{"compound": "PIr8C3O8", "space_group": "R3", "method": "ML-HSE06", "estimated band gap [eV]": 0.04}